{"compound": "amorphous Hf66Si34 oxynitride with 10% N", "method": "ML-r²SCAN+rVV10", "remark": "a learned potential made the glass", "mass density ρm [g cm⁻³]": 7.14}
{"compound": "a-As22Sb44Ge34", "method": "ML-r²SCAN+rVV10", "remark": "a learned potential made the glass", "mass density ρm [g cm⁻³]": 5.69}
{"compound": "amorphous 35.1Nb2O5–35.1WO3–18.9MgO–10.8TiO2 (mol%)", "method": "ML-r²SCAN+rVV10", "remark": "a learned potential made the glass", "mass density ρm [g cm⁻³]": 4.56}
{"compound": "amorphous Mo59Ta31Al10 oxide", "method": "ML-r²SCAN+rVV10", "remark": "a learned potential made the glass", "mass density ρm [g cm⁻³]": 5.33}
{"compound": "amorphous Zn61Al39 oxide", "method": "ML-r²SCAN+rVV10", "remark": "a learned potential made the glass", "mass density ρm [g cm⁻³]": 4.41}
{"compound": "amorphous 56.1GeO2–29.6ZrO2–12.2TiO2–2Nb2O5 (mol%)", "method": "ML-r²SCAN+rVV10", "remark": "a learned potential made the glass", "mass density ρm [g cm⁻³]": 4.40}
{"compound": "a-As41Ag8Se51", "method": "ML-r²SCAN+rVV10", "remark": "a learned potential made the glass", "mass density ρm [g cm⁻³]": 4.91}
{"compound": "a-Mo48B52", "method": "ML-r2SCAN", "remark": "a learned potential made the glass", "mass density ρm [g cm⁻³]": 8.04}
{"compound": "a-Zn40Sn17Se36Te7", "method": "ML-r²SCAN+rVV10", "remark": "a learned potential made the glass", "mass density ρm [g cm⁻³]": 5.36}
{"compound": "amorphous 29.9B2O3–46.8SrO–23.4TeO2 (mol%)", "method": "ML-r²SCAN+rVV10", "remark": "a learned potential made the glass", "mass density ρm [g cm⁻³]": 4.02}
{"compound": "amorphous 63.4SiO2–13.4La2O3–8.5Y2O3–14.6ZrO2 (mol%)", "method": "ML-r²SCAN+rVV10", "remark": "a learned potential made the glass", "mass density ρm [g cm⁻³]": 4.17}
{"compound": "amorphous Ge29Sb7Te47Se17", "method": "ML-r²SCAN+rVV10", "remark": "a learned potential made the glass", "mass density ρm [g cm⁻³]": 5.24}
{"compound": "amorphous As42Ge30Te28", "method": "ML-r²SCAN+rVV10", "remark": "a learned potential made the glass", "mass density ρm [g cm⁻³]": 5.19}
{"compound": "amorphous 31HfO2–14.9Ta2O5–29.9GeO2–24.1TiO2 (mol%)", "method": "ML-r²SCAN+rVV10", "remark": "a learned potential made the glass", "mass density ρm [g cm⁻³]": 6.43}
{"compound": "amorphous Bi52Pb48 oxide", "method": "ML-r²SCAN+rVV10", "remark": "a learned potential made the glass", "mass density ρm [g cm⁻³]": 8.23}
{"compound": "a-Ga57Se43", "method": "ML-r²SCAN+rVV10", "remark": "a learned potential made the glass", "mass density ρm [g cm⁻³]": 5.00}